At the ML-DFT-HSE06 level, NaSr<sub>2</sub>ReO<sub>6</sub> (sodium strontium rhenium oxide) (Fm-3m) shows an estimated band-gap energy of 3.26 eV.
According to ML-HSE06+D3, MoSn<sub>2</sub>N<sub>4</sub> (molybdenum tin nitride) (R-3m) has an estimated band-gap energy of 0.59 eV.
According to ML-DFT-HSE06, ScSb<sub>2</sub>O<sub>4</sub>Cl (P4/mmm) has an estimated band-gap energy of 1.84 eV.
According to ML-DFT-HSE06, Na<sub>2</sub>SiMoO<sub>6</sub> (P-31c) has an estimated band-gap energy of 3.66 eV.